# Predictions of a model fitted to DFT for known or invented materials

Compound	Space group	Functional	Remark	Result
Ba-Sr-Zn-Al compound BaSrZnAl	R3m, No. 160	ML-r2SCAN+rVV10	-	shear modulus 8.4 GPa
V3Be/a-SiO2 stack	-	ML-r2SCAN	a learned potential made the glass; this method failed a lab check	eWF 3.99 eV